Machine-learning estimates, not calculations

* film of cubic titanium carbide (100) on stannite-type Cu₂CdSnTe₄(001): ML-r2SCAN+rVV10 (remark: this method failed a lab check: work of separation) work of separation 1.1 J/m²
* film of cubic TiRu(111) on cubic cobalt monosilicide (100): ML-r2SCAN+rVV10 work of separation 4.2 J/m²
* film of delafossite PtCoO₂(011̄2) on hexagonal rhenium(101̄0): ML-r2SCAN+rVV10 work of separation 3.3 J/m²
* P21/c MoO2(010) on Pm-3m ScRh3(111): ML-r2SCAN+rVV10 work of separation 2.8 J/m²
* film of cubic TiRu(110) on cubic magnesium stannide (110): ML-r2SCAN+rVV10 (remark: this method failed a lab check: work of separation) work of separation 2.4 J/m²
* Pm-3m YbHg(100) on Pnnm NiSb2(101): ML-r2SCAN+rVV10 work of separation 2.2 J/m²
* film of L12 ScRh₃(110) on cubic mercuric fluoride (110): ML-r2SCAN+rVV10 (remark: this method failed a lab check: work of separation) work of separation 3.3 J/m²
* film of hexagonal hafnium(0001) on A15 tungsten(100): ML-r2SCAN+rVV10 work of separation 5.2 J/m²